Estimates for ideal, clean interfaces

formula; theory; remark; result
Pb(001) on Ta2Si(101); ML-predicted r2SCAN+rVV10; this method has passed no lab check, and failed one on pairs that react; work of interfacial separation per unit area 1.76 J/m2
Pm-3m NdZn(110) on Fm-3m PtSn2(110); ML-predicted r2SCAN+rVV10; -; interface separation energy 2.16 J/m2